## orthorhombic Cs2SnSe4 (space group No. 62)
ML-r²SCAN results
high-frequency dielectric constant ε∞ (r2SCAN): 5.1